Estimates from a network trained on simulations for known or invented materials.

crystal  space group  method  bulk modulus [GPa]
K5CdP2I  P63/mmc, No. 194  ML-r2SCAN  17
Hf4C2SbP  P-6m2, No. 187  ML-r2SCAN  168
C4H7BrINS2  Cc, No. 9  ML-r2SCAN+rVV10  11
Cu12IrO11  P2/m, No. 10  ML-r2SCAN  144
MgRh2Se4  Fd-3m, No. 227  ML-r2SCAN+rVV10  90
LaZrAlIn7Ag7  R3m, No. 160  ML-r2SCAN  78
Sc5Mg4Au  P4/mmm, No. 123  ML-r2SCAN  58
Ba3LaO4  I4/mmm, No. 139  ML-r2SCAN  88